Machine-learning estimates, not calculations

According to estimated r²SCAN+rVV10, hexagonal LiPd(0001) on top of monoclinic ScNbO₄(110) (remark: this method failed a lab check: work of separation) has an ideal work of separation of 1.33 J/m^2.
According to estimated r²SCAN+rVV10, Os(0001) bonded to Y-ended YB₂(0001) (aluminium diboride type) (remark: this method has passed no lab check, and failed one on pairs that react) has an ideal work of separation of 3.94 J/m^2.
At the estimated r²SCAN+rVV10 level, hexagonal LaZn₅(112̄1) on top of fcc Rh(100) shows an ideal work of separation of 4.21 J/m^2.
According to estimated r²SCAN+rVV10, fcc Pt(111) on top of orthorhombic BiTi₈O₇(010) has an ideal work of separation of 3.62 J/m^2.
According to estimated r²SCAN+rVV10, P63/mcm Zr5Si3(0001) on P63/mmc Tc(0001) has an ideal work of separation of 4.26 J/m^2.
At the estimated r²SCAN+rVV10 level, P-4m2 Ga2AsP(112) [zincblende (110)] on P21/c Pb2O3(100) shows an ideal work of separation of 1.37 J/m^2.
According to estimated r²SCAN+rVV10, Hf(0001) on NbN(110) (rock salt structure) (remark: this method has passed no lab check, and failed one on pairs that react) has an ideal work of separation of 4.25 J/m^2.
According to estimated r²SCAN+rVV10, tetragonal Ti₅Te₄(110) on top of orthorhombic Pt₂Ge₃(100) has an ideal work of separation of 1.54 J/m^2.